Formula  Symmetry  Case  Functional  Remark  Result
Th2Mg9Al2Cu6Rh5  P-3m1  (10-12) surface  ML-DFT-r2SCAN  -  work function 3.69 eV
amorphous 25Nb₂O₅–33.8HfO₂–33.8SrO–7.5ZrO₂ (mol%)  -  -  ML-r2SCAN with HSE06's shift  a learned potential made the glass; this method failed a lab check  predicted Tauc gap 4.59 eV